Machine-learning estimates, not calculations

## cubic Nb3Pt (110)/hexagonal AlB2 (10-11) interface
ML-r²SCAN+rVV10 results
work of separation (WoS): 4.29 J m⁻²

## cubic Cu (100)/hexagonal Os (10-11) interface
ML-r²SCAN+rVV10 results
work of separation (WoS): 4.42 J m⁻²

## interface between RuAl (110) and MgO (001)
ML-r²SCAN+rVV10 results
remark: this method failed a lab check: a work of adhesion's change between two substrates
interfacial cleavage energy: 0.95 J m⁻²

## tetragonal NbPd3 (112)/cubic Cs (110) interface
ML-r²SCAN+rVV10 results
work of separation (WoS): 1.17 J m⁻²

## P63/mmc Mo2GaC(10-12) on Pbcn Mo2C(101)
ML-r²SCAN+rVV10 results
work of separation (WoS): 4.93 J m⁻²

## orthorhombic CrB4 (100)/cubic ErSb (100) interface
ML-r²SCAN+rVV10 results
work of separation (WoS): 2.62 J m⁻²

## tetragonal Ta5Si3 (101)/cubic TbMg (110) interface
ML-r²SCAN+rVV10 results
work of separation (WoS): 2.67 J m⁻²

## cubic YRh2 (111)/cubic Na (110) interface
ML-r²SCAN+rVV10 results
work of separation (WoS): 1.35 J m⁻²